# Surrogate-model predictions for known or invented materials

rhombohedral ZrMgN2 in R-3m, #166, point defect H(i)
functional: ML-HSE06
remark: further charges may be stable
(0/+) charge transition level above the VBM: 2.03 eV